Values estimated by a neural network for known or invented materials:

According to ML-DFT-r2SCAN, Sn5Co (space group C2/m, No. 12) has a C44 of 23.7 GPa.

At the ML-r²SCAN+rVV10 level, Sn4Bi2P3Pd4Au (space group R3m) shows a L* value of 81.3.